Surrogate-model predictions

baddeleyite-type HfO2, single Sn atom replacing Hf and the Be_Hf substitutional defect on neighbouring sites / surrogate HSE06 (remark: shallow levels aren't counted) / E_C − ε(+1/0) 4.96 eV
β-Ga2O3, Si at a site normally held by Ga and Si at a site normally held by O on neighbouring sites / ML-predicted HSE06 (remark: shallow levels aren't counted) / depth of the +5/+3 level below the CBM 2.17 eV
wurtzite AlN, O atom occupying a N site next to O replacing a N atom / ML-HSE06 (remark: shallow levels aren't counted) / E_C − ε(+2/0) 1.34 eV
SiGe, ordered as zinc blende (the real alloy is random), F_Si-Se_Ge pair / ML-HSE06 (remark: shallow levels aren't counted) / charge transition level (+1/0) below the conduction band minimum 0.23 eV
B1 MgO, Re occupying one Mg site as a nearest neighbour of P substituting for Mg / surrogate HSE06 (remark: shallow levels aren't counted) / CBM-referenced depth of ε(-2/-3) 0.07 eV
hexagonal BN, nearest-neighbor pair of a Co interstitial and an extra, interstitial Be atom / ML-predicted HSE06 (remark: shallow levels aren't counted) / transition level below conduction band (0/-1) 0.58 eV